Estimates for ideal, clean interfaces

crystal; method; remark; work of separation [J/m²]
R-3m RbErS2(10-14) on F-43m InP(110); ML-r2SCAN+rVV10; -; 0.63
CsCl-type PrCd(111) on a tetragonal SrTiN2(001) substrate; ML-r2SCAN+rVV10; this method failed a lab check: work of separation; 1.24